# Learned estimates of DFT results for real and hypothetical materials (not calculations)

crystal & method & interface dipole [eV] \\
\hline
Fm$\bar{3}$m cobalt (110)/F$\bar{4}$3m copper(I) iodide (100) junction, lattice match 4 & ML-r2SCAN+rVV10 & -0.62 \\
R3m rubidium iodate (11$\bar{2}$0)/Pca2$_{1}$ hafnium oxide (110) junction & ML-r2SCAN+rVV10 & -0.31 \\